Properties predicted by machine learning for known or invented materials (not first-principles results).

| crystal | symmetry | system | method | remark | result |
|---|---|---|---|---|---|
| AgPt in contact with a-ZrO2 | - | - | ML-r²SCAN | a learned potential made the glass | rigid work of separation 0.9 J/m^2 |
| monoclinic Sr3Ca2Y10O20 | Cc | - | ML-DD-RSH-CAM with spin-orbit coupling | - | estimated Eg 6.9 eV |
| tetragonal TiSb2 (110)/hexagonal SrCuAs (10-10) stack | - | - | ML-r2SCAN+rVV10 | this method failed a lab check | work of separation (WoS) 1.2 J/m^2 |
| Ti6Nb15Ge4C12 | R3m | neutral Ge vacancy, Ge-rich | ML-r²SCAN | - | formation energy E_f 1.6 eV |
| melt-quenched amorphous 65.3HfO2·32.7BaO·2Sc2O3 | - | - | ML-r2SCAN+rVV10 | a learned potential made the glass | tensile modulus 87 GPa |
| monoclinic CuSi2P3 | Cc | - | ML-r2SCAN and r2SCAN+rVV10 | - | optical permittivity ε_opt 13 |
| cubic Zn7CoSe8 | F-43m | - | ML-HSEsol | - | estimated Eg 2.5 eV |
| LaZr7Au5 | Imm2 | - | ML-r²SCAN | - | formation enthalpy -0.5 eV/atom |
| GaP1−xSbx (x = 0.625)/MgS heterostructure on AlAs0.3125P0.6875(110) | - | - | ML-HSE06 + SOC | this method failed a lab check | barrier height for holes going from GaP0.375Sb0.625 to MgS 2.5 eV |
| tetragonal YRuIrB2 | I-4m2 | - | ML-r²SCAN | - | formation enthalpy -0.7 eV/atom |
| (112)-oriented tetragonal Fe3Zn4Ga surface | P4/mmm | - | ML-r²SCAN | - | surface formation energy 1.4 J/m^2 |
| monoclinic LaScTi6C8 | C2 | - | ML-r²SCAN | - | shear modulus G 119 GPa |